# A fitted model's guesses for possibly hypothetical materials (not calculations)

## SrCaRhP (Amm2), (131) surface
ML-r²SCAN+rVV10 results
work function: 2.9 eV